Learned estimates of DFT results for real and hypothetical materials.

YDy2Si2 (P-3m1), (10-11) surface by an ML model of the study of adsorption in HSE06+D4 (starting from r2SCAN's structures) => H* adsorption energy ΔE_ads (hybrid DFT, HSE06+D4) -1.11 eV
Sr4As2O (I4/mmm), (110) surface by ML-r²SCAN => r²SCAN adsorption energy of H 0.29 eV
(201) Sc₃Ir₅Si₂ surface (P4/mbm) by an ML model of the study of adsorption in HSE06 (starting from r2SCAN's structures) => adsorption energy E_ads of H at the HSE06 level -1.07 eV
(-111) Sc₉Mn₆Ga₂W₂ surface (P-1) by ML-r²SCAN => r²SCAN adsorption energy of F -3.03 eV